# Neural-network predictions for materials that may not exist (not calculations)

We ran ML-DFT (r2SCAN) on the (101̄0) surface plane of Y₃CuO₅ [P31m] and found that its surface energy per unit area is 1.02 J m⁻².